# A fitted model's guesses for known or invented materials (not simulated directly)

## CuNiSi in Fmmm, orthorhombic
ML-r2SCAN results
rms Fermi velocity: 6.0 ×10⁵ m/s

## Sr4La4InAs7Rh8 in Imm2, orthorhombic
ML-r2SCAN results
rms Fermi velocity: 2.8 ×10⁵ m/s

## Hf5Ga3 in P6_3/mcm, hexagonal
ML-r2SCAN results
rms Fermi velocity: 2.5 ×10⁵ m/s

## Hf5ScTi2Fe7Co3 in P2/m, monoclinic
ML-r2SCAN results
rms Fermi velocity: 3.0 ×10⁵ m/s

## BaSn3Zn4 in Pmmm
ML-r2SCAN results
rms Fermi velocity: 6.8 ×10⁵ m/s

## CaCuTl in P-62m, hexagonal
ML-r2SCAN results
rms Fermi velocity: 6.4 ×10⁵ m/s

## Sm3Pt4As4 in Immm, orthorhombic
ML-r2SCAN results
rms Fermi velocity: 4.6 ×10⁵ m/s

## Nb8InC4 in C2/m, monoclinic
ML-r2SCAN results
rms Fermi velocity: 2.9 ×10⁵ m/s

## Y3Mg4Pd4 in Immm, orthorhombic
ML-r2SCAN results
rms Fermi velocity: 4.6 ×10⁵ m/s

## LaZn10ReIr4 in P2/c
ML-r2SCAN results
rms Fermi velocity: 3.8 ×10⁵ m/s

## U14Ag7Sn5As13 in P2_1/m, monoclinic
ML-r2SCAN results
rms Fermi velocity: 1.6 ×10⁵ m/s

## Sr3Al2Zn2NiIr in Cmme
ML-r2SCAN results
rms Fermi velocity: 4.2 ×10⁵ m/s

## MnPd5In2 in Fmmm
ML-r2SCAN results
rms Fermi velocity: 6.3 ×10⁵ m/s

## ScTiC4 in Immm, orthorhombic
ML-r2SCAN results
rms Fermi velocity: 6.7 ×10⁵ m/s

## Ta2AsC in R3m, rhombohedral
ML-r2SCAN results
rms Fermi velocity: 7.2 ×10⁵ m/s

## SrBaNiAg in Amm2, orthorhombic
ML-r2SCAN results
rms Fermi velocity: 4.5 ×10⁵ m/s

## Nb2Pd3Mg2 in R-3m
ML-r2SCAN results
rms Fermi velocity: 3.5 ×10⁵ m/s

## Hf3Pt2Au3 in P-62m, hexagonal
ML-r2SCAN results
rms Fermi velocity: 4.2 ×10⁵ m/s

## Mg4NiZn in P4mm
ML-r2SCAN results
rms Fermi velocity: 8 ×10⁵ m/s

## Mg3Pt4Ga in I4/mmm, tetragonal
ML-r2SCAN results
rms Fermi velocity: 11 ×10⁵ m/s

## YPt2Sn2 in P2_1/m, monoclinic
ML-r2SCAN results
rms Fermi velocity: 6.2 ×10⁵ m/s

## Ca2SnFe6 in P-31m
ML-r2SCAN+rVV10 results
rms Fermi velocity: 2.9 ×10⁵ m/s

## Cu8Sn2Ir21Pd34 in Pca2_1, orthorhombic
ML-r2SCAN results
rms Fermi velocity: 2.6 ×10⁵ m/s

## WCa6In in C2, monoclinic
ML-r2SCAN results
rms Fermi velocity: 2.4 ×10⁵ m/s